Surrogate-model predictions for real and hypothetical materials (not simulated directly)

[ML-r2SCAN meta-GGA] non-crystalline Ta₃₀Ti₄₃B₂₂Nb₅ (remark: a learned potential made the glass): density (d) = 8.96 g/cm3
[ML-r2SCAN+rVV10] Si₀.₉₅Y₀.₀₅O₀.₁₅N₁.₂₁₆ glass (remark: a learned potential made the glass): density (d) = 3.14 g/cm3